Estimates, from a fitted model

Columns: ML-estimated Debye temperature [K]; ML-estimated mean atomic volume [Å³ per atom]; ML-estimated enthalpy of formation [eV/atom]; ML-estimated room-temperature thermal conductivity [W/(m K)]; ML-estimated melting temperature [K]
TeSnS2 is 190, 26.1, -0.37, 1.62, 858
Li2HgCl4 is 180, 22.1, -1.54, 0.75, 620
W0.8Mn0.2 is 350, 15.09, 0.05, 27.7, 2641
AgSn2Sb3 is 190, 27.8, -0.04, 14.3, 604
Cu2Ge is 320, 13.33, -0.03, 58, 939
Ce3Ag4Ge4 is 260, 21.3, -0.57, 3.26, 1558
Pb0.6Sn0.4Se0.76Te0.24 is 190, 29.3, -0.44, 0.91, 1142
SrMn2Bi2 is 190, 29.5, -0.38, 3.30, 1232